1L-SnO supported on Pd(111) by ML-r²SCAN+rVV10 with HSE06 band edges (remark: this method failed a lab check) -> electron barrier height 1.89 eV
monolayer WSi2N4 on Cr(110) by ML-r²SCAN+rVV10 with HSE06 band edges (remark: this method failed a lab check) -> electron barrier height 0.43 eV